These notes report only estimates from a machine-learned model of what the named methods would give, not calculations or measurements. Some random noise has been added.

With surrogate DFT (r2SCAN), the relaxed separation work (lower of the values for leaving the impurity on the film or on the substrate) for the Ta(110)-on-Ni2Si(100) interface carrying 5.2e14 atoms/cm² of B (remark: not checked against measurements) is 4.5 J/m^2.
The surrogate DFT (r2SCAN) impurity-modified work of separation for Ag(111) on LaAlO3(10-14) with 3.7 Cl atoms per square nanometre between them (remark: not checked against measurements) is 0.4 J/m^2.
Density functional theory with surrogate r2SCAN+rVV10 puts the interfacial work of separation for Ni(111) on polar orthorhombic hafnia-type ZrO2(100) with S at an areal density of 10.4 nm^-2 where the two meet (remark: this method failed a lab check: a work of adhesion's change between two substrates) at 0.5 J/m^2.
Applied to Ag(001) on CdF2(111) with 12.0 atoms of Si per square nanometre trapped beneath the film (remark: this method failed a lab check: a work of adhesion's change between two substrates), surrogate r2SCAN+rVV10 gives the relaxed work of adhesion as 0.67 J/m^2.
Next is Cr(110) in contact with MgO(001) across an interface containing 2.5e14 H atoms per square centimetre (remark: this method failed a lab check: a work of adhesion's change between two substrates), where surrogate r2SCAN+rVV10 puts the relaxed separation energy per unit area at 0.71 J/m^2.
Using surrogate r2SCAN+rVV10, we find that the relaxed work of separation for Nb(110) on Ta2C(01-11) with Mn impurities at 2.3e14 cm⁻² trapped beneath the film (remark: this method has passed no lab check, and failed one on pairs that react) is about 4.0 J/m^2.
Surrogate DFT (r2SCAN) predicts the relaxed work of separation (cost per unit area of detaching the film, with the impurity on the more favourable face) for Ag(111) bonded to NiSi2(111) with F at 14.0 atoms per nm² in between (remark: not checked against measurements) to be 0.2 J/m^2.
System: CuAu(101) in contact with tetragonal zirconia-type HfO2(101) across an interface containing C at a dose of 3.3e14 cm^-2 (remark: not checked against measurements); functional: surrogate DFT (r2SCAN); relaxed separation work: about 0.40 J/m^2.
Next is Fe(110) on ZnF2(110) with Mg at 9.7 atoms per nm² between them (remark: not checked against measurements), where surrogate DFT (r2SCAN) puts the relaxed interfacial work of separation at 0.5 J/m^2.
The entry for Zr(0001) on AlF3(11-20) with Mg impurities at 7.7e14 cm⁻² between them (remark: this method failed a lab check: a work of adhesion's change between two substrates) records the surrogate r2SCAN+rVV10 interfacial work of separation (both surfaces relaxed, impurity retained by the one that binds it more strongly) as 1.2 J/m^2.
The surrogate DFT (r2SCAN) number for the relaxed work of adhesion of a film of Al(111) on Zr-terminated ZrB2(0001) with 3.3 H atoms per square nanometre at the interface (remark: not checked against measurements) is 2.7 J/m^2.
The surrogate r2SCAN+rVV10 value of the relaxed adhesion energy (work per area to split the interface, minimized over which surface keeps the impurity) for the Ru(0001)/Ta2O5(100) interface after the addition of 0.77 ML of N (remark: this method failed a lab check: a work of adhesion's change between two substrates) is 0.35 J/m^2.
With surrogate r2SCAN+rVV10, the relaxed separation work for Ni2Si(101) covered first with F at a coverage of 0.19 ML and then with Cu3Au(111) (remark: this method has passed no lab check, and failed one on pairs that react) is 1.8 J/m^2.
